* RbSmCdSe$_3$ (Cmcm, #63), at 300 kelvin: ML-r²SCAN+rVV10 phonon thermal conductivity of the isotopically pure crystal 1.16 W/(m·K)
* amorphous Na71Si17Al12 oxide: ML-DFT-r2SCAN (remark: a learned potential made the glass) static relative permittivity 7.30
* (11$\bar{2}$4)-oriented LaCrIrO$_6$ surface (P$\bar{3}$1c, #163): ML-DFT-r2SCAN ionization potential (IP) 5.10 eV
* junction between AlP and CdSSe (37.5% Se) (substrate: Hg$_{0.375}$Mg$_{0.625}$S(001)): ML-HSE06 with spin–orbit coupling (remark: this method failed a lab check) valence-band offset (AlP minus CdS$_{0.625}$Se$_{0.375}$) 0.36 eV